Estimated by a model fitted to DFT

When As migration by the vacancy mechanism in SiC [F-43m] (3C, on C's site, paired with a vacancy of C, charge +2) is calculated with surrogate HSE06, the energy barrier for diffusion (excluding formation) is 6.46 eV.

We ran ML-predicted HSE06 on C_Te–V_Te pair carrying total charge 0 in CdTe [F-43m] (zinc-blende) and found that its migration barrier is 1.66 eV.